Output of a DFT surrogate for real and hypothetical materials.

| formula | symmetry | system | method | remark | result |
|---|---|---|---|---|---|
| InF3 | R-3c | Se on F's site | ML-HSE | further charges may be stable | charge-state transition level (-/0) under the CBM 1.56 eV |
| Nb2Al15Zn24Co15Rh18 | Pmma | - | ML-r²SCAN | - | reflectivity (633 nm) 56.5 % |
| Lu3TlC | Pm-3m | - | ML-r²SCAN | - | imaginary permittivity ε″ at 633 nm 18.2 |
| ScCrGa6 | P4/mmm | - | ML-r²SCAN | - | charge-current spin polarization P_j -11 % |
| Sc3Ta2Mn6MoN4 | Pmmm | - | ML-r²SCAN | - | K 148 GPa |
| AcGe6 | Cmcm | - | ML-r²SCAN | - | solar absorptance at zero transmittance 36.9 % |
| Sr2Si(100) deposited on Y3GaO6(110) | - | - | ML-r2SCAN+rVV10 | - | dipole-induced potential shift at the interface 0.31 eV |
| Pt2BiP | P4/nmm | - | ML-r2SCAN+rVV10 | - | perceptual lightness L* 81.1 |